A fitted model's guesses for materials that may not exist (not first-principles results).

According to ML-r2SCAN, S solute in Ni at 700 K has a segregation free energy at grain boundaries (ΔF_seg) of -1.22 eV.
According to ML-r2SCAN, Mo solute in Ni at 800 K has a segregation free energy at grain boundaries (ΔF_seg) of -0.28 eV.
At the ML-r2SCAN level, Ir solute in Pd at 700 K shows a segregation free energy at grain boundaries (ΔF_seg) of -0.13 eV.
According to ML-r2SCAN, Fe in hcp Co at 550 K has a segregation free energy at grain boundaries (ΔF_seg) of -0.13 eV.
According to ML-r2SCAN, Co in hcp Co at 600 K has a segregation free energy at grain boundaries (ΔF_seg) of -0.10 eV.
According to ML-r2SCAN, Br solute in Cu at 750 K has a segregation free energy at grain boundaries (ΔF_seg) of -1.11 eV.
According to ML-r2SCAN, Ru solute in Ti at 900 K has a segregation free energy at grain boundaries (ΔF_seg) of -0.53 eV.
At the ML-r2SCAN level, O in Al at 700 K shows a segregation free energy at grain boundaries (ΔF_seg) of -0.31 eV.
At the ML-r2SCAN level, As solute in Au at 800 K shows a segregation free energy at grain boundaries (ΔF_seg) of -0.38 eV.
According to ML-r2SCAN, Zn solute in Ir at 400 K has a segregation free energy at grain boundaries (ΔF_seg) of -0.34 eV.
At the ML-r2SCAN level, Nb solute in Ti at 550 K shows a segregation free energy at grain boundaries (ΔF_seg) of -0.26 eV.
According to ML-r2SCAN, Ga solute in Ir at 800 K has a segregation free energy at grain boundaries (ΔF_seg) of -0.41 eV.
At the ML-r2SCAN level, H in Pt at 450 K shows a segregation free energy at grain boundaries (ΔF_seg) of -0.16 eV.
According to ML-r2SCAN, Sn in Ag at 900 K has a segregation free energy at grain boundaries (ΔF_seg) of -0.13 eV.
At the ML-r2SCAN level, Ta in Al at 800 K shows a segregation free energy at grain boundaries (ΔF_seg) of -0.31 eV.
At the ML-r2SCAN level, Sc solute in W at 800 K shows a segregation free energy at grain boundaries (ΔF_seg) of -0.70 eV.
According to ML-r2SCAN, Zn solute in Ru at 900 K has a segregation free energy at grain boundaries (ΔF_seg) of -0.46 eV.
According to ML-r2SCAN, Au solute in Cu at 800 K has a segregation free energy at grain boundaries (ΔF_seg) of -0.32 eV.
At the ML-r2SCAN level, Mg solute in Ru at 650 K shows a segregation free energy at grain boundaries (ΔF_seg) of -0.57 eV.
At the ML-r2SCAN level, Cd solute in Cu at 500 K shows a segregation free energy at grain boundaries (ΔF_seg) of -0.51 eV.
At the ML-r2SCAN level, In solute in Ag at 500 K shows a segregation free energy at grain boundaries (ΔF_seg) of -0.13 eV.
At the ML-r2SCAN level, La solute in Ag at 800 K shows a segregation free energy at grain boundaries (ΔF_seg) of -0.89 eV.
At the ML-r2SCAN level, Cu solute in Au at 550 K shows a segregation free energy at grain boundaries (ΔF_seg) of -0.15 eV.
At the ML-r2SCAN level, S in Ir at 550 K shows a segregation free energy at grain boundaries (ΔF_seg) of -1.88 eV.